compound & space group & theory & bulk modulus [GPa] \\
\hline
beta-NaFeO2-type magnesium tin nitride & - & ML-r²SCAN & 135 \\
Hf4Ti5NiC6 & Pmmn & ML-r²SCAN & 198 \\
MnCoIrAl & F-43m, no. 216 & ML-r²SCAN & 198 \\
AuAlSi$_2$ & Cmc2$_1$, no. 36 & ML-r²SCAN & 96 \\
CuAl2O3S & P1 & ML-r²SCAN & 110 \\
SrLaTiO$_4$ & Aem2, no. 39 & ML-r2SCAN+U & 139 \\
Si$_3$VCr$_8$ & P3m1, no. 156 & ML-r²SCAN & 219 \\
Th$_{14}$Nb$_{13}$Pd$_3$O$_6$ & R-3c, no. 167 & ML-r²SCAN & 131 \\
Y$_2$Sc$_2$Ta$_3$Zn$_3$Sn$_2$ & Pm, no. 6 & ML-r²SCAN & 96 \\
MgCoSc4 & Pmma & ML-r²SCAN & 56 \\
CeAuS$_2$ & P6$_3$/mmc, no. 194 & ML-r2SCAN+rVV10 & 51 \\
In$_3$Ga$_2$Ag$_3$Pt$_8$ & I4/mmm, no. 139 & ML-r²SCAN & 162 \\
TaMnGa & Imma, no. 74 & ML-r²SCAN & 157 \\
ScNiSn$_{23}$Pd$_3$Rh$_{36}$ & P4mm, no. 99 & ML-r²SCAN & 178 \\
Ca4NiZn3 & Pmm2 & ML-r²SCAN & 36 \\
Cs2Ca7Ga7Si7Ir5O52 & P-4m2 & ML-r²SCAN & 91 \\